Learned estimates of DFT results for known or invented materials.

| compound | symmetry | theory | predicted onset above band gap [eV] |
|---|---|---|---|
| SnAu3P7 | P2_1/m, no. 11 | ML-r2SCAN shifted to the HSE06 gap | 0.547 |
| V2BaK2Ge3O13 | C2/m, no. 12 | ML-r2SCAN shifted to the HSE06 gap | 0.052 |